These notes report only estimates from a machine-learned model of what the named methods would give, not calculations or measurements. Some random noise has been added.

This section concerns the nearest-neighbour configuration of the Re-on-Hf substitution and N on the O sublattice in monoclinic HfO2, whose defect binding energy (pair and separate parts all uncharged, positive means bound) in estimated HSE06 is 2.20 eV.
The short answer is that the estimated r2SCAN interfacial work of separation for La(111) on VB(101) (CrB structure) with 7.9 atoms/nm² of B where the two meet (remark: not checked against measurements) is 3.32 J/m2.
The estimated r2SCAN value of the best-site segregation energy (interface minus semiconductor interior) for Bi substituting for Si at the boundary between Si(001) and a film of Sc5Sn3 (remark: an idealized interface) is -1.2 eV.
For a system consisting of the Tl(0001)/CrB-type NbB(111) stack with 6.1 atoms/nm² of H between the layers (remark: not checked against measurements), the estimated r2SCAN relaxed adhesion energy (work per area to split the interface, minimized over which surface keeps the impurity) is 1.05 J/m2.
Based on estimated HSE06, the defect-pair binding energy (all species neutral, positive for attraction) for InGaAs2 with the Ca-on-Ga substitution sitting right next to the W interstitial is estimated at 1.35 eV.
In this work, the work of adhesion (energy per area to part the interface into relaxed surfaces, leaving the impurity where the energy is lower) for Au(111) on TiSi2(010) (C49 structure) with Ti at a dose of 9.6e14 cm^-2 trapped beneath the film (remark: not checked against measurements) at the estimated r2SCAN level is 3.2 J/m².
